A fitted model's guesses for possibly hypothetical materials (not calculations):

ML-r2SCAN+rVV10 predicts that a-HfO2-SiO2-MgO (20 mol% SiO2 and 17 mol% MgO, balance HfO2) (remark: a learned potential made the glass) has a formation energy of -3.47 eV per atom.

ML-r2SCAN+rVV10 gives Sn(100) on NaF(001) (rock salt structure) (remark: this method failed a lab check) an ideal work of separation of 0.25 J/m².

ML-r²SCAN predicts that the neutral Al vacancy in Ca3LaAl8 (P3m1) (aluminum chemical potential at its upper limit) has a ΔEf of 1.40 eV.

ML-r²SCAN gives ScZnSi2Ir2 (Pnma) a G-modulus of 70 GPa.

ML-HSE predicts that amorphous Se57Ti43 oxynitride with 29% N (remark: a learned potential made the glass) has an estimated bandgap energy with band tails included of 2.85 eV.

ML-r²SCAN predicts that Sc5Ni9Si7 (P-6) has a bulk modulus K of 157 GPa.

ML-r²SCAN gives a neutral O vacancy in Sr2Y2O5 (Ima2) (O-rich) a ΔEf of 6.37 eV.

ML-r²SCAN gives CaBiTaO5 (P2_1/c) a direction-averaged coefficient of linear thermal expansion (CLTE) at room temperature of 8.0 ×10⁻⁶ K⁻¹.

ML-r2SCAN+rVV10 gives Na3TlAg2O6 (C2/m) a hole effective mass mh* of 3.10 m₀.

ML-HSEsol predicts that Cs16AsTe7S16 (Cmm2) has an estimated energy band gap of 1.06 eV.

ML-r²SCAN gives amorphous Co74Hf17Y9 alloy (remark: a learned potential made the glass) a formation energy of -0.04 eV per atom.

ML-r2SCAN+rVV10 predicts that a-Hf0.68Al0.32OxNy (N/(N+O) = 0.3) (remark: a learned potential made the glass) has a Young's modulus of 165 GPa.

ML-r²SCAN predicts that the AsInO3 (101) surface (Pnma) has an E_vac − E_VBM of 5.89 eV.

ML-r2SCAN+rVV10 gives MgAl2Se2S2 (R-3m) a hole effective mass mh* of 2.72 m₀.

ML-r2SCAN with HSE06 band edges gives a Li dopant on a Zn site in BaZn(BO3)F (P-6) (under the most favorable growth conditions for the defect) (remark: further charges may be stable) a formation energy for EF in the middle of the band gap of 0.28 eV.

ML-HSE gives the SrEuNiO2Br2 (103) surface (I4mm) (from the bulk band edges) an E_vac − E_VBM of 4.63 eV.

ML-r2SCAN+D3 gives a-Ge19Mg7Te74 (remark: a learned potential made the glass) an estimated band gap excluding tail states of 0.98 eV.

ML-r2SCAN+rVV10 predicts that amorphous La50Si43Al7 oxide (remark: a learned potential made the glass) has a formation energy of -3.46 eV per atom.

ML-r²SCAN gives KInSb3Bi (Pnma) (temperature: 300) an average lattice thermal conductivity κL at room temperature without isotope scattering (Boltzmann transport equation, r2SCAN) of 0.84 W m⁻¹ K⁻¹.

ML-r2SCAN+rVV10 with HSE06 band edges gives a film of Fe(110) on Sn-terminated CaSnO3(010) a Schottky barrier to the conduction band of 1.05 eV.

ML-GGA-PBEsol gives Co2Rh2Ir3 (C2/m) an estimated energy band gap of 0.00 eV.

ML-r²SCAN predicts that KNaLi2(SO4)2 (P2_12_12_1) has a hole effective mass mh* of 15.7 m₀.

ML-r2SCAN+rVV10 with HSE06 band edges gives the NiTe2–single-layer MoSSe (S side down) interface (remark: this method failed a lab check) a Schottky barrier to the conduction band of 0.40 eV.

ML-r²SCAN predicts that the Ba3Ti–amorphous ZrO2 interface (remark: a learned potential made the glass; this method failed a lab check) has a metal gate effective work function of 3.55 eV.